Estimated by a model fitted to DFT

Q: What does estimated HSE06 give for Al on Ti's site next to In on Ti's site in rutile TiO2 (P42/mnm)?
A: The pair binding energy (energy released on pairing) for (Al_Ti-In_Ti)^0 from Al_Ti^+1 + In_Ti^-1 is 0.54 eV.

Q: What does ML-estimated HSE06 give for the Fe_Si-Na_Si associate in quartz (SiO2) (P3_221, trigonal) (remark: shallow levels aren't counted)?
A: The charge-state transition level (-1/-2) referenced to the VBM is 3.34 eV.

Q: What does ML-estimated HSE06 give for the N_i-N_i associate in monoclinic HfO2 (P2_1/c, monoclinic) (remark: shallow levels aren't counted)?
A: The charge-state transition level (-4/-6) referenced to the VBM is 4.27 eV.

Q: What does estimated HSE06 give for Cd on Zr's site next to Sc on Si's site in ZrSiO4 (I41/amd) (remark: shallow levels aren't counted)?
A: The charge-state transition level (-1/-2) referenced to the VBM is 1.41 eV.

Q: What does ML-predicted HSE06 give for the B_C-Be_Si associate in β-SiC?
A: The pair binding energy (energy released on pairing) for neutral pair from neutral constituents is 1.7 eV.

Q: What does ML-predicted HSE06 give for the Sc_Ga-O_i associate in GaSb?
A: The pair binding energy (energy released on pairing) for neutral pair from neutral constituents is 0.3 eV.

Q: What does ML-estimated HSE06 give for the As_N-Be_B associate in h-BN?
A: The pair binding energy (energy released on pairing) for Fermi energy at the valence band edge is 3.81 eV.

Task: estimate the surrogate r²SCAN result for Pt_i diffusion in AlLaO3 (R-3c, rhombohedral) (rhombohedral, doubly positive).
Answer: migration barrier 2.38 eV

Q: What does ML-predicted HSE06 give for the Sn_Zr-O_i associate in baddeleyite (ZrO2) (remark: shallow levels aren't counted)?
A: The charge-state transition level (+2/+1) referenced to the VBM is 1.02 eV.

Q: What does surrogate HSE06 give for the Cu_Al-Mo_Al associate in theta-Al2O3 (remark: shallow levels aren't counted)?
A: The charge-state transition level (-1/-2) under the CBM is 1.8 eV.

Task: estimate the ML-HSE06 result for the F_O-Sb_Si associate in sinoite (Si2N2O).
Answer: pair binding energy (energy released on pairing) for (F_O-Sb_Si)^-4 from F_O^-1 + Sb_Si^-3 0.65 eV

Q: What does ML-predicted HSE06 give for P on Hf's site next to interstitial Co in HfZrO4 (Pc) (an ordered alloy)?
A: The pair binding energy (energy released on pairing) for neutral pair from neutral constituents is 1.52 eV.

Task: estimate the ML-estimated HSE06 result for the Fe_Zn-Se_O associate in ZnO (remark: shallow levels aren't counted).
Answer: charge-state transition level (+1/0) referenced to the VBM 1.84 eV

Task: estimate the ML-predicted HSE06 result for the P_Mo-Re_Mo associate in molybdenite (MoS2) (P6_3/mmc, hexagonal).
Answer: pair binding energy (energy released on pairing) for (P_Mo-Re_Mo)^-1 from P_Mo^-1 + Re_Mo^0 -0.02 eV

Q: What does ML-estimated HSE06 give for the Sb_Zn-W_Ga associate in ZnGaInO4 (P2/m, monoclinic) (chemically ordered alloy) (remark: shallow levels aren't counted)?
A: The charge-state transition level (+6/+4) referenced to the VBM is 1.34 eV.

Task: estimate the surrogate HSE06 result for the N_O-Li_i associate in MgO.
Answer: pair binding energy (energy released on pairing) for (N_O-Li_i)^+4 from N_O^+3 + Li_i^+1 -0.83 eV